Rough figures, taken from calculations and perturbed at random

crystal & space group & system & functional & remark & result \\
\hline
theta-Al$_2$O$_3$ & - & Hf$_{Al}$–v$_{Al}$ center & approximate HSE06 hybrid DFT & - & binding energy (positive if they attract) (Hf_Al(+1) + v_Al(0) → Hf_Al–v_Al(+1)) 0.39 eV \\
hexagonal GaN & - & Cd$_{Ga}$–F$_{N}$ center & approximate HSE06 hybrid DFT & - & binding energy (positive if they attract) (between neutral defects) 3.61 eV \\
monoclinic ZrO2 & P21/c & Cl on O's site next to Nb on Zr's site & approximate HSE06 hybrid DFT & - & binding energy (positive if they attract) (between neutral defects) 0.98 eV \\
rutile TiO$_2$ & - & F$_{O}$–v$_{Ti}$ center & approximate HSE06 hybrid DFT & sensitive to the host's soft mode; F_O–v_Ti can rearrange into a lower defect & binding energy (positive if they attract) (Fermi level at mid-gap) 0.79 eV \\
o-HfO$_2$ & Pca2$_1$, No. 29 & Ti$_{Hf}$–H$_{i}$ center & approximate HSE06 hybrid DFT & - & binding energy (positive if they attract) (Ti_Hf(-1) + H_i(+1) → Ti_Hf–H_i(0)) 0.59 eV \\
2H-MoS$_2$ & P6$_3$/mmc, No. 194 & Ta$_{Mo}$–H$_{i}$ center & approximate HSE06 hybrid DFT & - & binding energy (positive if they attract) (Ta_Mo(-1) + H_i(0) → Ta_Mo–H_i(-1)) 0.6 eV \\
monoclinic Ga$_2$O$_3$ & - & Al$_{Ga}$–O$_{i}$ center & approximate HSE06 hybrid DFT & - & binding energy (positive if they attract) (Al_Ga(0) + O_i(+1) → Al_Ga–O_i(+1)) 0.21 eV \\
diamond cubic Si & Fd$\bar{3}$m, No. 227 & As$_{Si}$–F$_{i}$ center & approximate HSE06 hybrid DFT & - & binding energy (positive if they attract) (Fermi level at the conduction band's bottom) 0.51 eV \\
wurtzite AlN & P63mc & Y on Al's site next to interstitial H & approximate HSE06 hybrid DFT & - & binding energy (positive if they attract) (between neutral defects) 0.32 eV \\
rutile SnO$_2$ & P4$_2$/mnm, No. 136 & F$_{O}$–v$_{Sn}$ center & approximate HSE06 hybrid DFT & the host may rearrange around F_O–v_Sn(0); F_O–v_Sn can rearrange into a lower defect; v_Sn(0) can rearrange into a lower defect; the host may rearrange around v_Sn(0); v_Sn can rearrange into a lower defect & binding energy (positive if they attract) (between neutral defects) 2.86 eV \\
zinc-blende CdTe & - & v$_{Te}$–v$_{Te}$ center & approximate HSE06 hybrid DFT & - & binding energy (positive if they attract) (Fermi level at the valence band's top) -0.9 eV \\
beta-Si3N4 & P63/m & C on Si's site next to Ti on Si's site & approximate HSE06 hybrid DFT & - & binding energy (positive if they attract) (C_Si(+1) + Ti_Si(0) → C_Si–Ti_Si(+1)) 0.52 eV \\
zinc-blende SiGe & - & C$_{Si}$–Sb$_{Si}$ center, an ordered alloy & approximate HSE06 hybrid DFT & C_Si–Sb_Si(+1) can rearrange into a lower defect; C_Si(0) can rearrange into a lower defect & binding energy (positive if they attract) (Fermi level at the valence band's top) -0.14 eV \\
InGaZnO$_4$ & P2/m, No. 10 & Mg$_{Zn}$–v$_{O}$ center, an ordered alloy & approximate HSE06 hybrid DFT & - & binding energy (positive if they attract) (Mg_Zn(0) + v_O(+2) → Mg_Zn–v_O(+2)) -0.17 eV \\
alpha-quartz SiO$_2$ & P3$_2$21, No. 154 & Zr$_{Si}$–Na$_{i}$ center & approximate HSE06 hybrid DFT & - & binding energy (positive if they attract) (Zr_Si(0) + Na_i(+1) → Zr_Si–Na_i(+1)) 0.65 eV \\
cubic diamond (C) & - & B$_{C}$–Si$_{C}$ center & approximate HSE06 hybrid DFT & - & binding energy (positive if they attract) (B_C(-1) + Si_C(0) + 2 h⁺ → B_C–Si_C(+1)) 0.64 eV \\